Machine-learning estimates, not calculations

[ML-estimated r²SCAN+rVV10] film of orthorhombic PtGe(011) on hexagonal Co(0001): work of separation = 2.7 J/m2